trigonal Bi₄GaTe₇ (space group P3̄m1, no. 164)
functional: ML-r²SCAN+rVV10
average sound velocity: 1.58 km s⁻¹

beta-KCeF₄
functional: ML-r²SCAN+U
average sound velocity: 2.80 km s⁻¹

rhombohedral ScAl₁₂InNi₄Ru₁₀ (space group R3̄m, no. 166)
functional: ML-r2SCAN
average sound velocity: 4.06 km s⁻¹

tetragonal GaFe₅CuRh₅Au₈ (space group I4̄, no. 82)
functional: ML-r2SCAN
average sound velocity: 2.06 km s⁻¹

trigonal YNiIn₁₁ (space group P3, no. 143)
functional: ML-r2SCAN
average sound velocity: 1.53 km s⁻¹

monoclinic ZnGeF₄ (space group C2/c, no. 15)
functional: ML-r²SCAN+U+rVV10
average sound velocity: 2.33 km s⁻¹

monoclinic ZnIn₂TeSe₃ (space group P2/m, no. 10)
functional: ML-r²SCAN+rVV10
average sound velocity: 1.92 km s⁻¹

α-zinc borate phosphate
functional: ML-r2SCAN
average sound velocity: 3.33 km s⁻¹

trigonal magnesium selenate (MgSeO₄) (space group P3, no. 143)
functional: ML-r2SCAN
average sound velocity: 3.33 km s⁻¹

tetragonal TaMo₅Ir₂ (space group P4̄m2, no. 115)
functional: ML-r2SCAN
average sound velocity: 3.51 km s⁻¹

orthorhombic Y₂Zn₄AgRu (space group Fmm2, no. 42)
functional: ML-r2SCAN
average sound velocity: 2.21 km s⁻¹

Ca3Rh7Cu2 (space group R-3m)
functional: ML-r2SCAN
average sound velocity: 2.91 km s⁻¹

La4AsSe2 (space group Cmcm)
functional: ML-r2SCAN
average sound velocity: 2.42 km s⁻¹

Mg5RhPd4 (space group P4/mmm)
functional: ML-r2SCAN
average sound velocity: 2.74 km s⁻¹

monoclinic Zn₂CoLa₂O₆ (space group P2₁/c, no. 14)
functional: ML-r²SCAN+U
average sound velocity: 3.15 km s⁻¹

cubic Cd₃GaF (space group Pm3̄m, no. 221)
functional: ML-r2SCAN
average sound velocity: 1.68 km s⁻¹

monoclinic potassium hexafluorogallate (K₃GaF₆) (space group P2₁/c, no. 14)
functional: ML-r2SCAN
average sound velocity: 2.62 km s⁻¹

orthorhombic LaIrSr₄ (space group Cmmm, no. 65)
functional: ML-r2SCAN
average sound velocity: 1.77 km s⁻¹

orthorhombic TiCu₄Au (space group Pmmm, no. 47)
functional: ML-r2SCAN
average sound velocity: 2.51 km s⁻¹

monoclinic Ca₂Ir₂In₃Bi (space group Cm, no. 8)
functional: ML-r2SCAN
average sound velocity: 2.04 km s⁻¹

cubic HfMnAlFe₃ (space group F4̄3m, no. 216)
functional: ML-r2SCAN
average sound velocity: 3.28 km s⁻¹

orthorhombic MoNi₂B₂C (space group Cmm2, no. 35)
functional: ML-r2SCAN
average sound velocity: 4.67 km s⁻¹

tetragonal BaScSrBi₂ (space group I4̄m2, no. 119)
functional: ML-r²SCAN+rVV10
average sound velocity: 1.68 km s⁻¹

monoclinic Sr₅Be₃₉Zn₂₆ (space group C2/m, no. 12)
functional: ML-r2SCAN
average sound velocity: 4.44 km s⁻¹

Ca3V3Ni6P7 (space group I-4m2)
functional: ML-r2SCAN
average sound velocity: 3.97 km s⁻¹

tetragonal Ba₄SnP (space group P4/mmm, no. 123)
functional: ML-r2SCAN
average sound velocity: 1.77 km s⁻¹

monoclinic K₂Hf₃Se₆ (space group C2/m, no. 12)
functional: ML-r²SCAN+rVV10
average sound velocity: 2.30 km s⁻¹

orthorhombic YCu₂AsN (space group Cmcm, no. 63)
functional: ML-r2SCAN
average sound velocity: 3.27 km s⁻¹

orthorhombic Sr₃ScB₉O₁₈ (space group Pccn, no. 56)
functional: ML-r2SCAN
average sound velocity: 4.29 km s⁻¹

β-ytterbium disilicate
functional: ML-r2SCAN
average sound velocity: 3.65 km s⁻¹

Ca4In2O (space group I41/amd)
functional: ML-r2SCAN
average sound velocity: 3.40 km s⁻¹

monoclinic Y₂AuGe₃ (space group Cm, no. 8)
functional: ML-r2SCAN
average sound velocity: 2.34 km s⁻¹